Compound & Theory & Density [g/cm³] \\
\hline
amorphous As23Sb15Te37Se25 & an ML model of a learned potential & 5.3 \\
amorphous Si40Ta32Ti28 oxynitride with 15% N & an ML model of a learned potential & 4.5 \\
a-Se-Sb-Te-Si (21 at.% Sb, 16 at.% Te and 11 at.% Si, balance Se) & an ML model of a learned potential & 4.6 \\
Ga-As amorphous alloy (14 at.% As, balance Ga) & an ML model of a learned potential & 4.8 \\
a-Se-Ge-Te-As (28 at.% Ge, 27 at.% Te and 12 at.% As, balance Se) & an ML model of a learned potential & 4.7 \\
a-BiSiON (21.7 at.% Bi, 19.2 at.% Si, 35.5 at.% O and 23.6 at.% N) & an ML model of a learned potential & 4.9 \\
amorphous Ga15S9Te42Se34 & an ML model of a learned potential & 4.9 \\
a-Te-Sb-Se (18 at.% Sb and 10 at.% Se, balance Te) & an ML model of a learned potential & 5.9 \\